## monolayer GaTe on a TiN (100) electrode
ML-r2SCAN+rVV10 with HSE06 band edges results
remark: this method failed a lab check
Schottky barrier to the conduction band: 0.18 eV

## tetragonal Fr$_{2}$K$_{5}$O$_{2}$Br$_{3}$ (I4/mmm, no. 139)
ML-hybrid DFT (HSE06) results
estimated band-gap energy: 2.02 eV

## triclinic Sr$_{4}$Zr$_{3}$TiO$_{12}$ (P$\bar{1}$, no. 2), La$_{Sr}$, Δμ at the growth limit of lowest defect ΔH$_{f}$
ML-r2SCAN with HSE06 band edges results
remark: further charges may be stable
ΔH$_{f}$ (E$_{F}$ = E$_{VBM}$ + E$_{g}$/2): -1.75 eV

## cubic Li$_{4}$Al$_{3}$Ge$_{3}$O$_{12}$Br (P$\bar{4}$3n, no. 218), Al/Ge site exchange, charge: 0
ML-DFT (r2SCAN) results
ΔE for site exchange of a nearby atom pair: 0.89 eV